# Learned estimates of DFT results for known or invented materials (not calculations)

ML-r2SCAN run on NClO6 (C2/m), at 300 K finished: lattice thermal conductivity including grain-boundary scattering (100 nm grains) = 2.22 W/(m·K)
ML-r²SCAN+U run on RaFeCu3Se8Br3O6 (Fdd2) finished: m_h* along c = 7.9 m_0
ML-r2SCAN run on Y3IrAl3Co2 (P-62m) finished: 700–1350 nm absorption cross section per volume of a sphere in water in the small-particle limit = 5.44 μm²/μm³
ML-r2SCAN run on HfZrCr4Sc2 (P-6m2) finished: interband contribution to ε_2 at 0.75 eV = 35.1
ML-HSE06 run on Cs7AsSe2 (P63/mmc) finished: predicted band gap including spin-orbit coupling = 0.90 eV
ML-r2SCAN run on Zr5Nb4ZnRh4 (C2) finished: ρλ product along the least favorable axis = 23.3 ×10⁻¹⁶ Ω m²
ML-r²SCAN+U run on ScMnGaO5 (Pnma) finished: energy change from FM to the most stable non-FM ordering = -5 meV per magnetic atom
ML-r²SCAN shifted to the HSE06 gap run on MgZr(VO4)2 (C2/m) finished: threshold energy for direct absorption of 1 per micrometer = 4.62 eV
ML-r2SCAN run on Al2Ag7Au7Se16 (C2) finished: mass density = 7.17 g/cm^3
ML-r2SCAN run on CdGaON (Pmc2_1) finished: largest longitudinal component of the piezoelectric stress tensor in any direction = 1.16 C m⁻²
ML-r2SCAN run on Sc10RuTl3 (P6_3/mmc) finished: 650 nm reflectance = 52.2 %
ML-r2SCAN run on Ag3Ga2InSe6 (I-4), at 300 K finished: wavenumber below which vibrational modes carry 90% of the heat current = 107 cm⁻¹
ML-r²SCAN+U+rVV10 run on Tl2Fe5TeCl23 (P1) finished: bulk modulus (K) = 10 GPa
ML-r2SCAN run on Sr2FeCuAg3I (Amm2) finished: highest plasma frequency ω_p in any direction = 2.48 eV
ML-r2SCAN run on Y3Pt2Au (P-3m1) finished: 633 nm reflectance = 54.1 %
ML-r²SCAN+rVV10 run on cubic ZrN(100)/orthorhombic SrSn(010) interface finished: junction contact potential = 0.10 eV
ML-r²SCAN+SOC run on KCsAgP (P2_1/m) finished: E_g (r2SCAN+SOC) = 1.27 eV
ML-r2SCAN run on Mn3Zn2Al (Cmmm) finished: real part ε_1 of the complex permittivity for 633 nm light = -1.8
ML-r²SCAN+SOC run on KIn2CuBPS6 (P-1) finished: E_g (r2SCAN+SOC) = 1.94 eV
ML-HSE06 run on Al2Bi7O14 (P1) finished: predicted minimum direct band gap = 1.50 eV
ML-r2SCAN run on HfGeO4 (1 0 0) (P-1), from the bulk band edges finished: electron affinity (EA) = 3.52 eV
ML-HSE06 run on Fr3ScSbBr11 (P-3) finished: predicted direct band gap with SOC = 1.68 eV
ML-r2SCAN run on Ga3In2P3S3 (Pmm2) finished: largest longitudinal component of the piezoelectric stress tensor in any direction = 0.28 C m⁻²
ML-r2SCAN run on Mn3Ir2Si2 (Cmcm) finished: highest plasma frequency ω_p in any direction = 3.27 eV
ML-r2SCAN run on Sr3CaSn (P42/mnm) finished: total magnetic moment per atom = 0.014 μ_B/atom
ML-r²SCAN+rVV10 run on orthorhombic SiSe2(010)/cubic ZnS(110) interface finished: closest atomic contact across the interface = 3.41 Å
ML-r2SCAN run on CoLaSi2 (Amm2) finished: density of states at the Fermi level = 0.492 per eV per atom
ML-r2SCAN run on Sc2Co3Zn (R3) finished: ρλ product along the best axis = 14.7 ×10⁻¹⁶ Ω m²
ML-r2SCAN run on LiPSe (1 0 -1) (P2_1) finished: mean in-plane tensile surface stress = 0.11 N/m
ML-r2SCAN run on Ag4(SeO4)Te (C2) finished: reflectivity below the band gap = 0.198
ML-r2SCAN run on Sc8P3Te4S (Cm) finished: r.m.s. Fermi speed = 3.87 ×10⁵ m/s
ML-r2SCAN run on Ba7Zr2In7Ni (P2_1/m) finished: vibrational Helmholtz free energy at 298 K = -77 meV/atom